Task: estimate the ML-r²SCAN+rVV10 result for ScNb2Pd3O6 (P21/m).
Answer: unscreened plasma frequency 3.2 eV

Task: estimate the ML-r²SCAN+rVV10 result for LaSb4Bi12 (Im-3).
Answer: unscreened plasma frequency 3.6 eV